Surrogate-model predictions

When substitutional Se on the N site adjacent to an interstitial H atom in wurtzite GaN in P6$_3$mc, hexagonal is calculated with estimated HSE, the binding energy (energy cost of separating the pair) for neutral defects is 1.58 eV.

We ran ML-predicted HSE on substitutional Zr on the In site adjacent to an interstitial H atom in ZB InP and found that its binding energy (energy cost of separating the pair) for neutral defects is 0.84 eV.

We ran ML-HSE on substitutional Mg on the Mo site adjacent to substitutional Re on the Mo site in 2H-MoS$_2$ and found that its binding energy (energy cost of separating the pair) for neutral defects is 1.4 eV.

When substitutional Ba on the Ge site adjacent to substitutional P on the O site in α-quartz GeO$_2$ is calculated with ML-estimated HSE, the binding energy (energy cost of separating the pair) for Ba$_{\mathrm{Ge}}^{2-}$ + P$_{\mathrm{O}}^{+}$ -> (Ba$_{\mathrm{Ge}}$-P$_{\mathrm{O}}$)$^{-}$ is 3.13 eV.

When a Si vacancy adjacent to an interstitial C atom in α-quartz SiO$_2$ is calculated with ML-HSE, the binding energy (energy cost of separating the pair) for E$_F$ at midgap is 6.48 eV.

We ran ML-estimated HSE on substitutional Ba on the Hf site adjacent to substitutional F on the O site in polar orthorhombic HfO$_2$ in Pca2$_1$, orthorhombic and found that its binding energy (energy cost of separating the pair) for Ba$_{\mathrm{Hf}}^{0}$ + F$_{\mathrm{O}}^{+}$ -> (Ba$_{\mathrm{Hf}}$-F$_{\mathrm{O}}$)$^{+}$ is 0.62 eV.

When substitutional Ta on the In site adjacent to substitutional W on the In site in cubic In$_2$O$_3$ is calculated with ML-estimated HSE, the binding energy (energy cost of separating the pair) for Ta$_{\mathrm{In}}^{2+}$ + W$_{\mathrm{In}}^{3+}$ + e⁻ -> (Ta$_{\mathrm{In}}$-W$_{\mathrm{In}}$)$^{4+}$ is -1.14 eV.

We ran estimated HSE on substitutional Ti on the Zr site adjacent to an interstitial Be atom in monoclinic ZrO$_2$ in P2$_1$/c, monoclinic and found that its binding energy (energy cost of separating the pair) for Ti$_{\mathrm{Zr}}^{0}$ + Be$_{\mathrm{i}}^{2+}$ -> (Ti$_{\mathrm{Zr}}$-Be$_{\mathrm{i}}$)$^{2+}$ is 0.41 eV.

When F on O's site next to interstitial C in theta-Al2O3 in C2/m is calculated with ML-estimated HSE, the binding energy (energy cost of separating the pair) for F$_{\mathrm{O}}^{+}$ + C$_{\mathrm{i}}^{2-}$ -> (F$_{\mathrm{O}}$-C$_{\mathrm{i}}$)$^{-}$ is 2.53 eV.

When substitutional Te on the As site adjacent to substitutional Ti on the Ga site in zinc-blende GaAs in F$\bar{4}$3m, cubic is calculated with surrogate HSE, the binding energy (energy cost of separating the pair) for E$_F$ at midgap is 0.15 eV.

We ran ML-estimated HSE on substitutional Ga on the Si site adjacent to a N-on-O antisite defect in sinoite (Si$_2$N$_2$O) and found that its binding energy (energy cost of separating the pair) for Ga$_{\mathrm{Si}}^{+}$ + N$_{\mathrm{O}}^{+}$ -> (Ga$_{\mathrm{Si}}$-N$_{\mathrm{O}}$)$^{2+}$ is 1.77 eV.

When substitutional B on the Si site adjacent to a Si vacancy in beta-Si$_3$N$_4$ in P6$_3$/m, hexagonal is calculated with estimated HSE, the binding energy (energy cost of separating the pair) for B$_{\mathrm{Si}}^{-}$ + V$_{\mathrm{Si}}^{2-}$ -> (B$_{\mathrm{Si}}$-V$_{\mathrm{Si}}$)$^{3-}$ is -0.53 eV.

When substitutional Ta on the Zn site adjacent to an interstitial Fe atom in wurtzite ZnO in P6$_3$mc, hexagonal is calculated with surrogate HSE, the binding energy (energy cost of separating the pair) for Ta$_{\mathrm{Zn}}^{3+}$ + Fe$_{\mathrm{i}}^{2+}$ -> (Ta$_{\mathrm{Zn}}$-Fe$_{\mathrm{i}}$)$^{5+}$ is -2.24 eV.

We ran ML-predicted HSE on Al on Zr's site next to Hf on Zr's site in HfZrO4 in Pc (an ordered alloy) and found that its binding energy (energy cost of separating the pair) for E$_F$ at the CBM is 0.01 eV.

We ran ML-HSE on substitutional Sn on the Al site adjacent to substitutional Ti on the Al site in wurtzite AlN in P6$_3$mc, hexagonal and found that its binding energy (energy cost of separating the pair) for Sn$_{\mathrm{Al}}^{-}$ + Ti$_{\mathrm{Al}}^{-}$ -> (Sn$_{\mathrm{Al}}$-Ti$_{\mathrm{Al}}$)$^{2-}$ is 0.23 eV.

We ran ML-estimated HSE on substitutional B on the Ga site adjacent to substitutional Mo on the Ga site in beta-Ga$_2$O$_3$ and found that its binding energy (energy cost of separating the pair) for B$_{\mathrm{Ga}}^{0}$ + Mo$_{\mathrm{Ga}}^{3+}$ -> (B$_{\mathrm{Ga}}$-Mo$_{\mathrm{Ga}}$)$^{3+}$ is 0.39 eV.